| Crystal | Space group | Case | Method | Remark | Result |
|---|---|---|---|---|---|
| Rb4VAg4N7O24 | Imm2 | - | ML-r2SCAN+rVV10 | - | bulk modulus 27.6 GPa |
| Cu(110) contact to 1L-TiS₃ | - | - | ML-r2SCAN+rVV10 | - | unrelaxed work of separation 1.51 J/m² |
| In₀.₁₂₅Ga₀.₈₇₅As₀.₅P₀.₅/In₀.₆₈₇₅Ga₀.₃₁₂₅As₀.₁₂₅P₀.₈₇₅ heterojunction on a (001) GaAs substrate | - | - | ML-HSE06 + SOC | this method failed a lab check | electron barrier from the first layer into the second -0.23 eV |
| CdTe/Al₀.₆₂₅Ga₀.₃₇₅As₀.₁₈₇₅Sb₀.₈₁₂₅ heterojunction on a (001) CdTe substrate | - | - | ML-HSE06 + SOC | this method failed a lab check | hole barrier from the first layer into the second -0.61 eV |
| AuAl₂(111) contact to 1L-GeS | - | - | ML-r2SCAN+rVV10 with HSE06 band edges | this method failed a lab check | electron barrier 0.96 eV |
| a-Al0.47Si0.44Y0.09O1.106N0.409 | - | - | an ML model of a learned potential | - | density 3.05 g/cm³ |
| Ta₈₂N₁₈ glass (at.%) | - | - | ML-r2SCAN | a learned potential made the glass; the modulus is about 15% above a fully relaxed glass's | Young's modulus 190 GPa |
| Cs₂Zn₃AuF₁₁ | P1, #1 | - | ML-r2SCAN+U | - | formation energy -2.41 eV per atom |
| BiInO₃ (101̄4) | R3c, #161 | - | ML-r2SCAN+rVV10 | - | surface energy 1.16 J/m² |
| Ag₁₀B₁₄O₂₅Cl₂ | F23, #196 | - | ML-HSE06 | - | electronic permittivity 3.42 |
| TiMnGe (101) | Pnma, #62 | - | an ML model of the study of adsorption in HSE06+D4 (starting from r2SCAN's structures) | - | adsorption energy of O by HSE06+D4 -2.68 eV |
| MgBeO₂ (110) | Pmc2₁, #26 | - | ML-r2SCAN | - | surface energy 1.13 J/m² |
| BaAuGaSe₃ | C2/m, #12 | - | ML-r2SCAN | - | bulk modulus 29.8 GPa |
| La₁₁As₁₈Sb₁₁Te₅₆Se₄ glass (at.%) | - | - | ML-r2SCAN+D3 | a learned potential made the glass | formation energy -0.19 eV/atom |
| a-SiO₂/a-HfO₂ (oxide layer: 75% La + 25% Ta) | - | - | ML-r2SCAN | a learned potential made the glass; this method failed a lab check; the HfO2 is largely crystalline | threshold shift -0.501 V |
| AgYCr2O8 | I-4m2 | (211) surface, from the bulk band edges | ML-HSE06 | - | ionization energy 7.53 eV |
| Ca2Al2O5 | Ima2 | Ca migration by the vacancy mechanism, charge: 2, path: the easiest | ML-r2SCAN on a learned potential's paths | - | migration barrier 1.75 eV |
| Cu₂Cr₃NbS₈ | Pmna, #53 | - | ML-r2SCAN | without LO-TO splitting | highest zone-center phonon 400 cm⁻¹ |
| KBi₃O₄I₂ | P4̄m2, #115 | - | ML-r2SCAN | - | formation energy -1.27 eV per atom |
| YBi₃O₄Cl₄ | Pmm2, #25 | - | ML-r2SCAN and r2SCAN+rVV10 | - | electronic permittivity 5.04 |
| Ge₁₃Se₁₈S₆₉ glass (at.%) | - | - | ML-r2SCAN+D3 | a learned potential made the glass | formation energy -0.04 eV/atom |
| AuIn₂(111) contact to 1L-MoS₂ | - | - | ML-r2SCAN+rVV10 with HSE06 band edges | this method failed a lab check | electron barrier 0.42 eV |
| Ba3ReSO8 | Pm-3m | - | ML-r2SCAN | - | shear modulus 55 GPa |
| Sr₂Bi₂O₂Se₃ | C2/m, #12 | - | ML-r2SCAN and r2SCAN+rVV10 | - | electronic permittivity 8.6 |
| Ti₄Al₃Cu₄Ge (111) | P2/m, #10 | - | ML-r2SCAN | - | surface energy 1.85 J/m² |
| F-43m TaRuSb(110) on Fd-3m MgAl2O4(110) | - | - | ML-r2SCAN+rVV10 with HSE06 band edges | - | valence offset (film less substrate) 3.92 eV |
| NbIr₃(111) [Pm3̄m]/Cu₂SiSe₃(010) [Cc] | - | - | ML-r2SCAN+rVV10 | this method failed a lab check | work of separation 2.65 J/m² |
| KDySe₂ (0001) | R3̄m, #166 | - | ML-r2SCAN | - | surface energy 0.50 J/m² |
| Zr₄Li₁₂P | Im3̄m, #229 | - | ML-r2SCAN | - | plasma frequency 2.66 eV |
| Mn₂Al₃Ga | R3̄m, #166 | - | ML-r2SCAN | - | bulk modulus 93 GPa |
| BaSrLi2Bi2 | P21 | - | ML-r2SCAN+rVV10 | - | shear modulus 21.7 GPa |
| LaSc₀.₂₅Al₀.₇₅O₃/SrSn₀.₅Zr₀.₅O₃ heterojunction on a (001) NaTa₀.₅Nb₀.₅O₃ substrate | - | - | an ML model of a dielectric-dependent hybrid + SOC | this method failed a lab check | electron barrier from the first layer into the second 0.30 eV |